| Formula | Method | Free energy of segregation to grain boundaries [eV] |
|---|---|---|
| La impurity in Ni at T = 600 K | ML-r2SCAN meta-GGA | -2.20 |
| La impurity in Ta at T = 600 K | ML-r2SCAN meta-GGA | -1.35 |
| Cd in W at 500 K | ML-r2SCAN meta-GGA | -1.46 |
| Co impurity in Ru at T = 500 K | ML-r2SCAN meta-GGA | -0.33 |
| F impurity in Ag at T = 900 K | ML-r2SCAN meta-GGA | -0.58 |
| Hg impurity in Ir at T = 750 K | ML-r2SCAN meta-GGA | -0.97 |
| H impurity in Cu at T = 700 K | ML-r2SCAN meta-GGA | -0.20 |
| Ca in Mo at 600 K | ML-r2SCAN meta-GGA | -1.48 |
| Ca impurity in Ni at T = 450 K | ML-r2SCAN meta-GGA | -1.64 |
| N impurity in Ru at T = 500 K | ML-r2SCAN meta-GGA | -1.17 |
| Cl impurity in Ta at T = 550 K | ML-r2SCAN meta-GGA | -1.94 |
| Ta impurity in Ru at T = 650 K | ML-r2SCAN meta-GGA | -0.26 |
| F impurity in Al at T = 750 K | ML-r2SCAN meta-GGA | -0.73 |
| Bi impurity in Ti at T = 800 K | ML-r2SCAN meta-GGA | -0.38 |
| Mn impurity in Cu at T = 500 K | ML-r2SCAN meta-GGA | -0.24 |
| Zn in Al at 900 K | ML-r2SCAN meta-GGA | -0.16 |
| Li impurity in Ir at T = 900 K | ML-r2SCAN meta-GGA | -0.34 |
| I impurity in Ru at T = 750 K | ML-r2SCAN meta-GGA | -1.42 |
| Y impurity in Ag at T = 500 K | ML-r2SCAN meta-GGA | -0.43 |
| Bi in Ni at 450 K | ML-r2SCAN meta-GGA | -1.16 |
| Li in Mo at 850 K | ML-r2SCAN meta-GGA | -0.56 |
| P impurity in Al at T = 650 K | ML-r2SCAN meta-GGA | -0.58 |
| Cl impurity in W at T = 400 K | ML-r2SCAN meta-GGA | -2.81 |
| O impurity in W at T = 650 K | ML-r2SCAN meta-GGA | -3.15 |